Estimates for ideal, clean interfaces

CaHBr(001) with a W2B(001) overlayer by ML-estimated r2SCAN+rVV10 (remark: this method failed a lab check: work of separation) → work of separation 0.4 J m⁻²